Machine-learning estimates, not calculations

{"compound": "P6422 TaSi2(10-11) on C2/m Ta2Te3(20-1)", "method": "surrogate r2SCAN+rVV10", "work of separation [J/m²]": 0.77}